Estimates, from a fitted model

# ML-estimated formation enthalpy [eV/atom]; ML-estimated bulk modulus [GPa]; ML-estimated highest phonon frequency [cm⁻¹]; ML-estimated thermal conductivity [W/(m K)]; ML-estimated Debye temperature Θ_D [K]
Ga7AgS11: -0.9 48.4 411 2.2 289
LaNaCs2I6: -1.7 11.9 151 0.42 108
KAs3O8: -1.6 56 1007 4.1 395
Mo4.71Re0.29Si3: -0.38 247 488 14 534
Bi2Fe5Ga3O15: -1.7 142 727 3.8 422
Ba2Er5KO10: -3.6 113 635 1.6 360
Fe2PHO5: -1.9 85 2443 2.9 448
ZnTeO4 [P2/c]: -1.4 163 791 9 465
CaCeP2Pb2O10: -2.7 82 1087 1.9 354
GaLi3O3 [No. 14]: -2.3 84 734 6.0 619
Mg2P: -0.59 55 323 12 470
Mo5K2O16: -2.0 42.5 1013 2.4 316
Mg2KHNF3: -2.5 54 1555 3.2 506
BiS0.3Te0.7I: -0.31 21.6 231 0.51 128
Mn3Cs8O15: -1.7 23.3 894 1.0 170
Y3S4: -2.4 89 327 3.9 330
Ag0.97Sb0.03: -0.01 102 166 180 222
PdHg2: -0.24 84 155 59 166
NiGa3: -0.31 102 279 32 350
K2LiClO: -1.8 28.7 443 1.6 322
Sm5Bi3: -0.9 56 142 2.3 178
Y2SrHI7: -1.6 15.2 492 0.70 134
EuNi4: -0.20 124 271 26 312
FeRhO3 [No. 62]: -1.3 218 646 10 498